Please note that all values here are machine-learned estimates of the indicated method's results, not actual calculations or measurements. Some random noise has been added.

ML-DFT (r2SCAN) puts the relaxed adhesion energy (work per area to split the interface, minimized over which surface keeps the impurity) for HfGeO4(001) covered first with 0.60 ML of magnesium and then with Sn(100) (remark: not checked against measurements) at about 1.2 J m⁻².
Q: What is the ML-DFT (r2SCAN) impurity-modified work of separation for the Ta(110)/Ti-terminated Ti2AlN(0001) interface with sulfur impurities at 1.2e15 cm⁻² (remark: not checked against measurements)? A: 2.53 J m⁻².
Using ML-hybrid DFT (HSE06), we find that the total binding energy (neutral cluster relative to all its separate neutral parts, positive if bound) for a complex of one vacancy and one C and one Sn on adjoining lattice sites in diamond-cubic Ge (Fd-3m) is 0.8 eV.
In the ML-hybrid DFT (HSE06) description of a single niobium interstitial held at the vacancy-dopant cluster SV in elemental silicon-I (remark: all defects neutral), the interstitial-to-cluster binding energy is 2.54 eV.
Result for the Mg-H pair (Mg_Si–Hᵢ) in Si, ML-hybrid DFT (HSE06) level, association energy (> 0 is attractive) for neutral defects: about 2.3 eV.
